Estimated by a model fitted to DFT

{"formula": "hexagonal La2O3", "case": "B-on-La substitution as a nearest neighbour of Al at a site normally held by La", "xc": "ML-HSE06", "binding energy, neutral complex from neutral partners [eV]": 0.35}
{"formula": "beta-SiC", "case": "single Al atom replacing Si directly beside the Ba_Si substitutional defect", "xc": "estimated HSE06", "fixed-charge binding energy (q = +1) [eV]": 0.92}